Estimated by a model fitted to DFT

- SiC in F-43m, Nb migration by the vacancy mechanism, 3C, on C's site, paired with a vacancy of C, charge +2: surrogate r2SCAN long-range migration barrier 5.9 eV